Estimates for ideal, clean interfaces

Crystal, Method, Remark, Work of separation [J/m²]
tetragonal MoSi2(001) covered by hexagonal Tc(10-10), ML-predicted r²SCAN+rVV10, -, 4.7
cubic HoS(100) covered by cubic La(100), ML-predicted r²SCAN+rVV10, -, 1.6
monoclinic In2Ge2O7(010) covered by orthorhombic SrSn(010), ML-predicted r²SCAN+rVV10, this method failed a lab check: work of separation, 1.9
P63/mmc Ti(0001) on F-43m GaSb(100), ML-predicted r²SCAN+rVV10, this method failed a lab check: work of separation, 2.8